Output of a DFT surrogate:

Compound & Symmetry & Theory & Result \\
\hline
InAl2Li2TeH6N5 & P3 & ML-DFT-HSE06 & electronic part of the relative permittivity (εel) 3.81 \\
SmCdAgF6 & P-31c & ML-DFT-r2SCAN & electronic part of the relative permittivity (εel) 2.42 \\
gallium trifluoride & P6_3/mmc & ML-DFT-HSE06 & electronic part of the relative permittivity (εel) 2.08 \\
BiInZnSe3S & C2/m & ML-DFT-HSE06 & electronic part of the relative permittivity (εel) 9.0 \\
double perovskite MoZnBa2O6 & - & ML-DFT-r2SCAN & electronic part of the relative permittivity (εel) 5.03 \\
Ga3Zn2NaSe9 & I-42m & ML-DFT-r2SCAN & electronic part of the relative permittivity (εel) 6.28 \\
Ge2As3PS8 & Cccm & ML-DFT-HSE06 & electronic part of the relative permittivity (εel) 6.95 \\
ZnGe(PO4)2 & C2/m & ML-DFT-HSE06 & electronic part of the relative permittivity (εel) 2.93 \\
CsCoNpSe3 & Cmcm & ML-r2SCANh & electronic part of the relative permittivity (εel) 6.70 \\
K3La3Ge3S8O4 & P-1 & ML-DFT-HSE06 & electronic part of the relative permittivity (εel) 4.05 \\
AgTa7Sr3O21 & P2_1 & ML-DFT-r2SCAN & electronic part of the relative permittivity at the r²SCAN level 4.69 \\
PuKO3 & Pm-3m & ML-r2SCAN+U and HSE06 & electronic part of the relative permittivity (εel) 4.70 \\
germanium monoselenide & Pnma & ML-DFT-r2SCAN & electronic part of the relative permittivity at the r²SCAN level 12.5 \\
GaSrGeH & P3m1 & ML-DFT-r2SCAN & electronic part of the relative permittivity (εel) 14.0 \\
V7ZrNa7O23 & Pmm2 & ML-DFT-HSE06 & electronic part of the relative permittivity (εel) 3.25 \\
Ga6ZrGe3S14 & Cc & ML-DFT-r2SCAN & electronic part of the relative permittivity at the r²SCAN level 6.42 \\
Co2Fr2P2F17 & Pnma & ML-DFT-HSE06 & electronic part of the relative permittivity (εel) 2.07 \\
SnZnCs2Te4 & I-42m & ML-r2SCAN and r2SCAN+rVV10 & electronic part of the relative permittivity (εel) 6.33 \\
In3GaAl8P12 & P1 & ML-DFT-r2SCAN & electronic part of the relative permittivity at the r²SCAN level 8.1 \\
K6O2Br4 & R-3c & ML-DFT-r2SCAN & electronic part of the relative permittivity (εel) 2.46 \\
Al2SrSe4 & P4/nbm & ML-r2SCAN and r2SCAN+rVV10 & electronic part of the relative permittivity (εel) 4.96 \\
VMgBa3RbO12 & Pnma & ML-DFT-HSE06 & electronic part of the relative permittivity (εel) 2.93 \\
potassium nitrite & P3_121 & ML-DFT-HSE06 & electronic part of the relative permittivity (εel) 2.15 \\
YIn3N4 & Cm & ML-DFT-r2SCAN & electronic part of the relative permittivity at the r²SCAN level 7.17 \\
Rb2Y3BS4N2 & R-3m & ML-DFT-r2SCAN & electronic part of the relative permittivity at the r²SCAN level 4.49 \\
Bi2Ba5Te2S6 & P-3m1 & ML-r2SCAN and r2SCAN+rVV10 & electronic part of the relative permittivity (εel) 7.46 \\
CrIn2TlBr6 & P2_1/c & ML-DFT-HSE06 & electronic part of the relative permittivity (εel) 5.30 \\
Ga2InAlSb4 & P1 & ML-DFT-HSE06 & electronic part of the relative permittivity (εel) 12.8 \\
La2MoO6 & P42/mnm & ML-DFT-r2SCAN & electronic part of the relative permittivity at the r²SCAN level 4.91 \\
copper zinc silicon sulfide & R-3 & ML-DFT-r2SCAN & electronic part of the relative permittivity (εel) 6.74 \\
SnHf7O16 & F-43m & ML-DFT-r2SCAN & electronic part of the relative permittivity (εel) 4.72 \\
potassium yttrium polyphosphate & P2_1 & ML-DFT-HSE06 & electronic part of the relative permittivity (εel) 2.45 \\